Estimates for ideal, clean interfaces

| compound | functional | remark | work of separation per unit area [J/m^2] |
|---|---|---|---|
| R-3c Cr2O3(10-11) on P2/c ZnWO4(010) | ML-estimated r2SCAN+rVV10 | - | 0.8 |
| film of CaTi2O4(001) on ScB12(110) | ML-estimated r2SCAN+rVV10 | - | 2.48 |
| P63/mmc Ru(0001) on Pnnm RuSb2(101) | ML-estimated r2SCAN+rVV10 | this method failed a lab check: work of separation | 2.97 |
| film of Ni(110) on YZn(100) | ML-estimated r2SCAN+rVV10 | - | 4.4 |